These calculated values have been blurred a little, so none is exact

We ran approximate HSE06 on Ge in place of one Ga atom beside C substituting for Ga in wurtzite GaN and found that its charge-conserving binding energy for C_Ga(+1) + Ge_Ga(+1) → C_Ga–Ge_Ga(+2) is 0.08 eV.

We ran approximate HSE06 on a single Li interstitial in the first coordination shell of N at a site normally held by O in alpha-quartz SiO2 [P3221] (remark: the host may rearrange around N_O–Li_i(-2); some electrons of N_O–Li_i(-2) may be the host's own; the host may rearrange around Li_i(-1)) and found that its binding energy (attraction positive) for N_O(-1) + Li_i(-1) → N_O–Li_i(-2) is 0.07 eV.

We ran approximate r2SCAN on Cl atom at an interstitial site in charge state +1 in SiC [F-43m] (3C) and found that its migration barrier (in all three dimensions) is 1.9 eV.

When La replacing a Hf atom paired with a Si atom occupying a Hf site in monoclinic HfO2 [P21/c] is calculated with approximate HSE06 (remark: some electrons of La_Hf–Si_Hf(-3) may be the host's own; some electrons of Si_Hf(-2) may be the host's own), the defect-pair binding energy for La_Hf(-1) + Si_Hf(-2) → La_Hf–Si_Hf(-3) is -0.12 eV.